Surrogate-model predictions for real and hypothetical materials (not first-principles results)

formula, space group, system, functional, result
BaGa2Cu9Au2, P3, (0001) surface plane, ML-RPBE, oxygen adsorption energy calculated with the RPBE functional 0.2 eV
IrSb2O6, P42/mnm, (100) surface, "ML-BEEF-vdW, on RPBE's structures", adsorption energy ΔE_H calculated with the BEEF-vdW functional -0.8 eV
Ag2Ga6H3O4SCl·H2O, P21/c, (010) surface, ML-RPBE, hydrogen adsorption energy calculated with the RPBE functional 0.6 eV
YPb2, I4/mcm, (100) surface plane, ML-DFT (r2SCAN), E_ads of CO (r2SCAN) -1.3 eV